YOF (yttrium oxide fluoride) in Cmmm by ML-r2SCAN and r2SCAN+rVV10 → static dielectric constant 11